Values estimated by a neural network for known or invented materials.

When P21/m ZrTe3(001) on Pca21 HfO2(100) is calculated with ML-r2SCAN+rVV10 with HSE06 band edges (remark: this method failed a lab check), the E_c − E_F at the interface is 2.8 eV.
We ran ML-r2SCAN+rVV10 with HSE06 band edges on a film of tetragonal HfH2(112) on tetragonal Ga2Te5(100), fit 2 (remark: this method failed a lab check) and found that its E_c − E_F at the interface is 0.7 eV.